Estimates, from a fitted model

# ML-estimated elastic constant C44 [GPa]; ML-estimated modulus of rigidity [GPa]
Ba₀.₁Ca₀.₉BrF, 22.8 21.8
MgLi₂O₂, 85 85
Fe₂.₉₂₅Ca₀.₀₈₁Mg₀.₀₆₉Al₁.₉Ge₀.₇₅Si₂.₂₅O₁₂, 90 91
VPrSe₄, 17.3 19.2
Ba₀.₆₁Sr₀.₃₉Ti₀.₈Zr₀.₂O₃, 67 74
TiBa₉Br₁₂O₅, 13.9 13.1
MgRb₆O₄, 8.1 12.2
Cs2TiH6, 8.3 10.0
La₀.₀₄₄Al₀.₈W₀.₈₃₆Co₆.₃₂, 146 93
CaN, 39.4 38.8
PbAl₂Sr₂BrF₁₁, 31.1 28.0
KCl0.4Br0.6 [Fm-3m], 5.9 8.4
BaCsF₃ [Pm3̄m], 14.2 16.8
CoSiAl₂, 80 80
Cs₃N [P6/mmm], 1.75 3.87
Cs2Rb3Sr2Br9, 4.65 6.8
TbI12, 5.7 4.72
Ag₀.₈₇Au₀.₁₃, 48.1 32.9
Pb₀.₉₄Sn₀.₀₆Yb, 29.8 22.9
Ni₂Ga₂GdC, 56 59
NiGa₂, 46.0 43.9
SiIrC₃O₇, 14.7 16.1
ScCd12, 25.7 25.0
Bi₂Sn₂O₇, 83 78
Al0.1Au0.9, 32.3 23.6
In₁₀Fe₃, 58 46.6
Si₀.₉C₀.₁, 89 75
Ce₀.₃₂O₀.₆₈, 59 84
RhOF, 71 58
NiPdCr, 118 80
Si₂Rh, 68 49.0
Mo₃Sb₆.₄₉Te₀.₅₁, 68 62